amorphous Ge95Y5 oxynitride with 23% N
functional: ML-DFT (r2SCAN)
remark: a learned potential made the glass
estimated gap with tail states: 2.71 eV

orthorhombic CaTa<sub>4</sub>MnMo<sub>4</sub>N<sub>12</sub> (Cmcm, No. 63)
functional: ML-DFT (r2SCAN)
estimated band gap: 0.00 eV